These calculated values have been blurred a little, so none is exact

According to approximate r2SCAN, migration of the silver interstitial in Ge (q = +1) has a migration energy (Em) for three-dimensional transport of 0.33 eV.

According to approximate HSE06, a gallium–silicon defect pair (Ga_{As}–Si_{As}) in GaAs has a complex binding energy for Ga_{As}^0 + Si_{As}^-1 → (Ga_{As}–Si_{As})^-1 (positive if bound) of 0.33 eV.

At the approximate r2SCAN level, migration of the palladium interstitial in HfO2 (space group P21/c) (monoclinic, q = +2) shows a migration energy in the (1 0 0) plane of 3.6 eV.

According to approximate HSE06, migration of the gallium interstitial in SiC (space group P63mc) (4H, q = +3) has a migration energy in the (0 0 1) plane of 1.58 eV.

At the approximate HSE06 level, a germanium–vacancy defect pair (Ge_{Si}–V_{Si}) in Si shows a complex binding energy for neutral pair from neutral constituents (positive if bound) of 0.02 eV.

According to approximate HSE06, O on N's site next to S on N's site in wurtzite GaN (space group P63mc) has a trap level Et − Ev (+2/0) of 3.03 eV.

At the approximate HSE06 level, vacancy-mediated scandium diffusion on the cadmium sublattice in CdTe (q = -1) shows a migration energy (Em) for three-dimensional transport of 1.02 eV.

According to approximate HSE06, a fluorine–vacancy defect pair (F_{O}–V_{Ge}) in tetragonal GeO2 (remark: F_O–v_Ge(+2) can rearrange into a lower defect; the host may rearrange around F_O–v_Ge(+2); a lower state of F_O–v_Ge(+2) may be missing; F_O–v_Ge can rearrange into a lower defect; v_Ge(0) can rearrange into a lower defect; the host may rearrange around v_Ge(0); v_Ge can rearrange into a lower defect) has a complex binding energy for F_{O}^+1 + V_{Ge}^0 + h⁺ → (F_{O}–V_{Ge})^+2 (positive if bound) of 1.54 eV.